Predictions of a model fitted to DFT (not first-principles results):

Calculations on AlZnMgLiS4 (Pc, #7) with ML-r2SCAN+rVV10 yield a static dielectric constant κ of 6.9.